Estimated by a model fitted to DFT

- MoSi2(110) on a NiSi2(110) substrate: ML-predicted r2SCAN+rVV10 ideal work of separation (W_sep) 2.7 J/m²
- CuInTe2(001) on an AlP(100) substrate: ML-predicted r2SCAN+rVV10 ideal work of separation (W_sep) 1.7 J/m²
- Cmcm VB(010) on R-3m KLuS2(10-11): ML-predicted r2SCAN+rVV10 (remark: this method failed a lab check: work of separation) ideal work of separation (W_sep) 1.1 J/m²
- Fe(110) on an As2Te3(001) substrate: ML-predicted r2SCAN+rVV10 (remark: this method failed a lab check: work of separation) ideal work of separation (W_sep) 2.2 J/m²
- I41/amd Sn(100) on F-43m BP(110): ML-predicted r2SCAN+rVV10 (remark: this method failed a lab check: work of separation) ideal work of separation (W_sep) 1.3 J/m²
- P4/mmm CuAu(001) on I-42d MgGeAs2(001): ML-predicted r2SCAN+rVV10 (remark: this method failed a lab check: work of separation) ideal work of separation (W_sep) 2.2 J/m²
- Pt2Ge(10-11) on a Cu(111) substrate: ML-predicted r2SCAN+rVV10 ideal work of separation (W_sep) 3.1 J/m²
- β-Co(100) on an AuBr(001) substrate: ML-predicted r2SCAN+rVV10 (remark: this method failed a lab check: work of separation) ideal work of separation (W_sep) 0.9 J/m²
- YNi2(110) on a Pt3Ge2(100) substrate: ML-predicted r2SCAN+rVV10 ideal work of separation (W_sep) 3.9 J/m²
- Pd3B(001) on a Co2FeAl(110) substrate: ML-predicted r2SCAN+rVV10 ideal work of separation (W_sep) 4 J/m²
- TaNi3(100) on a HoHg(111) substrate: ML-predicted r2SCAN+rVV10 ideal work of separation (W_sep) 3.2 J/m²
- Ag2BaS2(10-11) on a Na3P(0001) substrate: ML-predicted r2SCAN+rVV10 ideal work of separation (W_sep) 0.8 J/m²